A fitted model's guesses for possibly hypothetical materials (not simulated directly).

Q: What does ML-r²SCAN+rVV10 give for Ge2S3 in P-1?
A: The estimated VBM–CBM gap is 2.1 eV.

Task: estimate the ML-r²SCAN result for Sc3Al21Hg2 in Amm2.
Answer: estimated VBM–CBM gap 0.0 eV

Task: estimate the ML-r²SCAN+rVV10 result for lanthanum barium selenide (La$_{4}$BaSe$_{3}$) in I4/mmm, tetragonal.
Answer: estimated VBM–CBM gap 0.0 eV

Q: What does ML-r²SCAN give for SrRu2C2 in Fddd?
A: The estimated VBM–CBM gap is 0.0 eV.

Q: What does ML-r²SCAN+rVV10 give for nickel chromium oxide (NiCr$_{9}$O$_{15}$) in P$\bar{1}$, triclinic?
A: The estimated VBM–CBM gap is 0.0 eV.

Task: estimate the ML-r²SCAN result for manganese iron germanide (MnFeGe$_{2}$) in I$\bar{4}$, tetragonal.
Answer: estimated VBM–CBM gap 0.0 eV

Task: estimate the ML-r²SCAN result for the Y-Mg-Cu-Ga compound Y$_{3}$Mg$_{3}$CuGa$_{2}$ in P$\bar{6}$2m, hexagonal.
Answer: estimated VBM–CBM gap 0.0 eV

Q: What does ML-r²SCAN+U give for LaMn$_{4}$O(BO$_{3}$)$_{3}$ in Cm, monoclinic?
A: The estimated VBM–CBM gap is 3.0 eV.